Estimates, from a fitted model

Each compound, then its ML-estimated refractive index
tetragonal Pb2CCl2N3 (space group P4/mbm) = 2.28
Rb2Sr2S3O12 = 1.56
SbNO = 2.29
Zn2GeSe4 = 2.63
La2CaF8 = 1.53
Cl3N = 1.83
Li3ZnBr5 = 1.75
BaLi2GeO4 = 1.75
Mg2Si3Pb4SO15 = 1.89
RbBPO5 = 1.55
Mg3Mo2N6 = 2.49
Sr2LaSbO6 = 1.93
Ca0.405Sr0.336Ba0.259F1.97Cl0.03 = 1.46
Na3MgGe2ClO6 = 1.58
Zr0.9Y0.1O1.893 = 2.20
Nb0.8Ta0.2BO4 = 2.27
BiI4NaO18W2 = 2.15
Cd3Ge3As2O14 = 1.81
Nb0.61Ta0.39BO4 = 2.25
C0.0205Al0.3895In0.05Ga0.54N = 2.23
K0.25Na0.75CuCl3 = 1.72
OH4GeSe3 = 2.06
LiNd(MoO4)2 = 1.99
AlH2IrCO5 = 1.81